Estimated by a model fitted to DFT

Compound & Theory & Remark & Result \\
\hline
TiSi(210)/YB$_2$(10$\bar{1}$1) & surrogate r²SCAN+rVV10 & - & work per unit area to separate the interface into two free surfaces 2.22 J m-2 \\
Cu$_3$Al(100)/Ga(001) & surrogate r²SCAN+rVV10 & - & work per unit area to separate the interface into two free surfaces 2.14 J m-2 \\
NbAs$_2$(20$\bar{1}$)/PdGe(101) & surrogate r²SCAN+rVV10 & - & work per unit area to separate the interface into two free surfaces 1.92 J m-2 \\
Ni(001) on TiB(101) (FeB structure) & surrogate r²SCAN+rVV10 & this method has passed no lab check, and failed one on pairs that react & reversible work per unit area to separate the interface into two free surfaces 4.46 J m-2 \\
rhombohedral MoS$_2$(0001)/AlP(100) & surrogate r²SCAN+rVV10 & - & work per unit area to separate the interface into two free surfaces 0.34 J m-2 \\
CuAl(001)/RuAl$_2$(001) & surrogate r²SCAN+rVV10 & this method failed a lab check: work of separation & work per unit area to separate the interface into two free surfaces 2.78 J m-2 \\
GaF$_3$(11$\bar{2}$0)/SrMg$_2$As$_2$(10$\bar{1}$1) & surrogate r²SCAN+rVV10 & - & work per unit area to separate the interface into two free surfaces 0.96 J m-2 \\
Mo$_2$B(001)/LuS(100) & surrogate r²SCAN+rVV10 & - & work per unit area to separate the interface into two free surfaces 2.53 J m-2 \\
F-43m TiNiSn(110) on I-42m Cu2HgSiTe4(110) & surrogate r²SCAN+rVV10 & - & work per unit area to separate the interface into two free surfaces 2.02 J m-2 \\
Mg(0001)/Nb$_5$B$_6$(010) & surrogate r²SCAN+rVV10 & - & work per unit area to separate the interface into two free surfaces 2.74 J m-2 \\
ScPt$_3$(111)/V(111) & surrogate r²SCAN+rVV10 & - & work per unit area to separate the interface into two free surfaces 4.52 J m-2 \\
Pna21 BeSiN2(010) on Fm-3m SrTe(100) & surrogate r²SCAN+rVV10 & - & work per unit area to separate the interface into two free surfaces 1.02 J m-2 \\
Fm-3m Cu(111) on Fm-3m HfN(100) & surrogate r²SCAN+rVV10 & - & work per unit area to separate the interface into two free surfaces 2.55 J m-2 \\
Co$_2$MnGa(110)/tetragonal YSi$_2$(101) & surrogate r²SCAN+rVV10 & - & work per unit area to separate the interface into two free surfaces 3.04 J m-2 \\
Fm-3m DyH2(111) on F-43m AgI(110) & surrogate r²SCAN+rVV10 & this method failed a lab check: work of separation & work per unit area to separate the interface into two free surfaces 0.81 J m-2 \\
Ni$_3$N(0001)/NiTe$_2$(0001) & surrogate r²SCAN+rVV10 & - & work per unit area to separate the interface into two free surfaces 2.25 J m-2 \\
YbIn(100)/Ga$_2$Se$_3$(010) & surrogate r²SCAN+rVV10 & this method failed a lab check: work of separation & work per unit area to separate the interface into two free surfaces 2.13 J m-2 \\
I4/mmm In(001) on P-6m2 MoP(0001) & surrogate r²SCAN+rVV10 & - & work per unit area to separate the interface into two free surfaces 3.2 J m-2 \\
SmRh(110)/ScAl$_3$(110) & surrogate r²SCAN+rVV10 & - & work per unit area to separate the interface into two free surfaces 2.76 J m-2 \\
Pd$_7$Se$_2$(10$\bar{1}$)/RbF(100) & surrogate r²SCAN+rVV10 & this method failed a lab check: work of separation & work per unit area to separate the interface into two free surfaces 0.43 J m-2 \\
Li(110)/Al-terminated 211 MAX-type V$_2$AlC(0001) interface & surrogate r²SCAN+rVV10 & this method has passed no lab check, and failed one on pairs that react & reversible work per unit area to separate the interface into two free surfaces 1.82 J m-2 \\
Sb$_2$Te$_3$(0001)/hexagonal Si$_3$N$_4$(0001) & surrogate r²SCAN+rVV10 & - & work per unit area to separate the interface into two free surfaces 1.02 J m-2 \\
HgIn(01$\bar{1}$2)/Pt$_2$Si(101) & surrogate r²SCAN+rVV10 & - & work per unit area to separate the interface into two free surfaces 1.95 J m-2 \\
Pb(001) on BN(0001) (layered boron nitride structure) & surrogate r²SCAN+rVV10 & this method failed its lab check & reversible work per unit area to separate the interface into two free surfaces 0.3 J m-2 \\
ZrRu(110)/LaRh(010) & surrogate r²SCAN+rVV10 & - & work per unit area to separate the interface into two free surfaces 2.28 J m-2 \\
TiAl(101)/CoAl(110) & surrogate r²SCAN+rVV10 & - & work per unit area to separate the interface into two free surfaces 3.92 J m-2 \\
Pmmn CuTe(001) on P6/mmm SrPd5(10-10) & surrogate r²SCAN+rVV10 & - & work per unit area to separate the interface into two free surfaces 1.64 J m-2 \\
Cmcm DyCl3(001) on Pmn21 Cu3AsS4(010) & surrogate r²SCAN+rVV10 & - & work per unit area to separate the interface into two free surfaces 0.25 J m-2 \\
SrNbO$_3$(101)/BaTe$_3$(001) & surrogate r²SCAN+rVV10 & this method failed a lab check: work of separation & work per unit area to separate the interface into two free surfaces 1.43 J m-2 \\
TaSe$_3$(10$\bar{1}$)/Pr$_2$O$_2$Se(0001) & surrogate r²SCAN+rVV10 & this method failed a lab check: work of separation & work per unit area to separate the interface into two free surfaces 0.52 J m-2 \\
MgPd(111)/VB$_2$(10$\bar{1}$1) & surrogate r²SCAN+rVV10 & - & work per unit area to separate the interface into two free surfaces 2.72 J m-2 \\
SiO$_2$(101) [I$\bar{4}$2d]/ZnGeO$_3$(0001) & surrogate r²SCAN+rVV10 & - & work per unit area to separate the interface into two free surfaces 0.87 J m-2 \\